# Predictions of a model fitted to DFT for known or invented materials (not first-principles results)

Co₂ZnF₆ (P4₂/mnm, No. 136); ML-r²SCAN+U and HSE06; highest polar LO phonon frequency: 532 cm-1
NiLi₂O₂ (Immm, No. 71); ML-r²SCAN+U; highest polar LO phonon frequency: 746 cm-1
Zn₂As₂S₆ (R-3, No. 148); ML-r²SCAN and r²SCAN+rVV10; highest polar LO phonon frequency: 425 cm-1
Sr₃KSbO₆ (R-3c, No. 167); ML-r²SCAN; highest polar LO phonon frequency: 610 cm-1
IrSmSe₃ (Pnma, No. 62); ML-r²SCAN+rVV10 and r²SCAN; highest polar LO phonon frequency: 243 cm-1
Dy2Ca(MoO4)2(TeO3)2 (P-1); ML-r²SCAN+U and HSE06; highest polar LO phonon frequency: 974 cm-1
Sr4Nb3Co2Mo5O24 (I41md); ML-PBEsol+U; highest polar LO phonon frequency: 846 cm-1
Sc₂₀Si₅Se₂₄S₁₆ (C2/m, No. 12); ML-r²SCAN and PBEsol+U; highest polar LO phonon frequency: 539 cm-1
CdLi₂GeO₄ (Pmn2₁, No. 31); ML-r²SCAN; highest polar LO phonon frequency: 792 cm-1
Sr₂SiSe₂S₂ (P2₁/m, No. 11); ML-r²SCAN and r²SCAN+rVV10; highest polar LO phonon frequency: 544 cm-1
Cr₂Li₂BaO₈ (I4₁/acd, No. 142); ML-r²SCAN+U and HSE06; highest polar LO phonon frequency: 1009 cm-1
C₄H₉NO (C2/c, No. 15); ML-r²SCAN and r²SCAN+rVV10; highest polar LO phonon frequency: 3323 cm-1